Surrogate-model predictions

## sapphire (Al2O3), Mn_i interstitial beside Hf on the Al site
ML-estimated HSE06 results
binding energy, neutral complex from neutral partners: 1.4 eV

## wurtzite GaN, W_Ga substitutional defect with the Li-on-Ga substitution as its nearest neighbour
ML-predicted HSE06 results
energy released by the reaction Li_Ga(-2) + W_Ga(+3) → Li_Ga–W_Ga(+1): 2.99 eV

## wurtzite ZnO, 1NN complex of the Na_i defect with substitutional Li on the Zn site
ML-predicted HSE06 results
binding energy at E_F = the conduction band's bottom: 0.83 eV

## diamond, complex of an extra, interstitial Cr atom and a N interstitial
ML-HSE06 results
binding energy (positive if they attract) (Fermi level at the conduction band's bottom): 2.37 eV